# Approximate values from a learned model for real and hypothetical materials (not simulated directly)

compound & method & remark & static dielectric constant \\
\hline
amorphous Ni73Si14Li13 oxide & ML-r2SCAN & a learned potential made the glass & 10.4 \\
amorphous La72Si28 oxide & ML-r2SCAN & a learned potential made the glass & 19.7 \\
amorphous Se54Ni46 oxide & ML-r2SCAN & a learned potential made the glass & 9.2 \\
amorphous Si64B22Hf14 oxynitride with 50% N & ML-r2SCAN & a learned potential made the glass & 7.45 \\
amorphous arsenic-antimony-tellurium-selenium (10 at.% As, 49 at.% Sb, 23 at.% Te and 18 at.% Se) & ML-r2SCAN & a learned potential made the glass & 41.0 \\
a-Zn$_{10.9}$W$_{8.9}$Si$_{6.6}$Ta$_{6.6}$O$_{67.1}$ & ML-r2SCAN & a learned potential made the glass & 10.4 \\
amorphous Si51Zn49 oxynitride with 22% N & ML-r2SCAN & a learned potential made the glass & 8.5 \\
a-Al$_{15.8}$Si$_{7.4}$Ti$_{6.3}$P$_{5.6}$O$_{65}$ & ML-r2SCAN & a learned potential made the glass & 7.37 \\
amorphous Hf59Au27Ti14 oxide & ML-r2SCAN & a learned potential made the glass & 19.9 \\
a-Hf$_{17.7}$Al$_{14.4}$Y$_{2.6}$Sr$_{2.2}$O$_{63.1}$ & ML-r2SCAN & a learned potential made the glass & 14.7 \\
a-Ta$_{18.6}$Ge$_{7.8}$Al$_{4.7}$O$_{69}$ & ML-r2SCAN & a learned potential made the glass & 12.7 \\
amorphous Sb30Sn10Ge60 & ML-r2SCAN & a learned potential made the glass & 31.5 \\
amorphous Ga45Sn42Zn13 oxide & ML-r2SCAN & a learned potential made the glass & 13.4 \\
a-B$_{18.4}$Si$_{13.5}$Na$_{9}$O$_{59.1}$ & ML-r2SCAN & a learned potential made the glass & 4.75 \\
a-Si$_{15.5}$K$_{11.5}$Ti$_{8.7}$Al$_{4}$O$_{60.2}$ & ML-r2SCAN & a learned potential made the glass & 7.5 \\
amorphous indium-gallium-arsenic-sulfur (11 at.% In, 11 at.% Ga, 27 at.% As and 51 at.% S) & ML-r2SCAN & a learned potential made the glass & 13.3 \\
amorphous B49Nb26H25 at 2.203 g/cm³ & ML-r2SCAN & a learned potential made the glass & 15.7 \\
amorphous Si54Sr37B9 oxynitride with 50% N & ML-r2SCAN & a learned potential made the glass & 9.9 \\
amorphous potassium-tellurium-selenium (27 at.% K, 68 at.% Te and 5 at.% Se) & ML-r2SCAN & a learned potential made the glass & 25.3 \\
a-W$_{24.2}$Y$_{1.3}$O$_{74.5}$ & ML-r2SCAN & a learned potential made the glass & 11.6 \\
amorphous indium-germanium-selenium (24 at.% In, 31 at.% Ge and 45 at.% Se) & ML-r2SCAN & a learned potential made the glass & 25.3 \\
amorphous Se49In19S32 & ML-r2SCAN & a learned potential made the glass & 13.2 \\
amorphous gallium-indium-tellurium-selenium (34 at.% Ga, 34 at.% In, 21 at.% Te and 11 at.% Se) & ML-r2SCAN & a learned potential made the glass & 25.1 \\
a-Zr$_{21.9}$Sc$_{17.2}$O$_{43.9}$N$_{17.1}$ & ML-r2SCAN & a learned potential made the glass & 25.8 \\
a-Sr$_{27.9}$Ti$_{9.6}$Bi$_{6.1}$O$_{56.3}$ & ML-r2SCAN & a learned potential made the glass & 15.1 \\
a-(Ti$_{0.88}$Ge$_{0.09}$Hf$_{0.03}$)O$_{2}$ & ML-r2SCAN & a learned potential made the glass & 27.4 \\
amorphous germanium-tellurium-sulfur (24 at.% Ge, 17 at.% Te and 59 at.% S) & ML-r2SCAN & a learned potential made the glass & 8.1 \\
a-ITZO (Sn:In:Zn = 47:28:25) & ML-r2SCAN & a learned potential made the glass & 15.2 \\
a-P$_{27.4}$Mg$_{2.1}$O$_{70.5}$ & ML-r2SCAN & a learned potential made the glass & 5.14 \\
amorphous germanium-antimony-selenium-sulfur (52 at.% Ge, 11 at.% Sb, 13 at.% Se and 24 at.% S) & ML-r2SCAN & a learned potential made the glass & 21.8 \\
a-Y$_{30.4}$W$_{7.1}$O$_{53.8}$N$_{8.8}$ & ML-r2SCAN & a learned potential made the glass & 19.1 \\
amorphous Si59Ca26B15 oxynitride with 49% N & ML-r2SCAN & a learned potential made the glass & 8.6 \\